| Formula | Symmetry | Functional | Estimated band gap [eV] |
|---|---|---|---|
| Ge$_3$As$_2$P | No. 12 | ML-r2SCAN meta-GGA | 0.80 |
| Na$_2$MnRh$_2$Se$_6$ | No. 12 | ML-r2SCAN meta-GGA | 0.47 |